Surrogate-model predictions

{"formula": "theta-aluminium oxide", "case": "complex of a germanium-on-aluminum substitution and a titanium-on-aluminum substitution (Ge_Al–Ti_Al)", "xc": "ML-estimated HSE06", "remark": "shallow levels aren't counted", "(1-/2-) defect level above the top of the valence band [eV]": 6.25}
{"formula": "monoclinic hafnium dioxide", "sg": "P21/c, monoclinic", "case": "complex of a tin-on-hafnium substitution and beryllium at an interstitial site (Sn_Hf–Be_i)", "xc": "ML-predicted HSE06", "remark": "shallow levels aren't counted", "(2+/0) defect level above the top of the valence band [eV]": 3.81}